According to ML-HSE06 hybrid DFT, the (01-11) face of N2PdRb2 (P-3m1, no. 164) (from the bulk band edges) has an ionization potential of 2.68 eV.

At the ML-r2SCAN+U level, the (10-11) face of S3VZr (R-3, no. 148) (from the bulk band edges) shows an ionization potential of 5.27 eV.

According to ML-r2SCAN+U, the (10-1) face of CuF3 (C2/c, no. 15) (from the bulk band edges) has an ionization potential of 10.29 eV.

At the ML-r2SCAN meta-GGA level, the (100) surface of AgNbO3 (Pbcm) (from the bulk band edges) shows an ionization potential of 6.25 eV.

At the ML-r2SCAN+rVV10 level, the (111) face of F3ReS2 (P21/c, no. 14) (from the bulk band edges) shows an ionization potential of 7.10 eV.

At the ML-HSE06 hybrid DFT level, the (100) face of O9SrTi4 (P4/n, no. 85) (from the bulk band edges) shows an ionization potential of 7.94 eV.

At the ML-HSE06 hybrid DFT level, the (041) face of Ba2CuF6 (Cmce, no. 64) (from the bulk band edges) shows an ionization potential of 7.70 eV.

According to ML-r2SCAN meta-GGA, the (010) face of As3Ca8O2P (C2/m, no. 12) (from the bulk band edges) has an ionization potential of 2.96 eV.

At the ML-HSE06 hybrid DFT level, the (011) face of BaB2N(NH)6·2H2O (P-1, no. 2) (from the bulk band edges) shows an ionization potential of 6.31 eV.

At the ML-HSE06 hybrid DFT level, the (100) face of Ge2O7Sc2 (P41212, no. 92) (from the bulk band edges) shows an ionization potential of 9.41 eV.

At the ML-HSE06 hybrid DFT level, the (111) surface of Ba2LaAsO6 (Fm-3m) (from the bulk band edges) shows an ionization potential of 3.59 eV.

According to ML-r2SCAN meta-GGA, the (0001) face of InLaO6Te (P-31c, no. 163) (from the bulk band edges) has an ionization potential of 5.35 eV.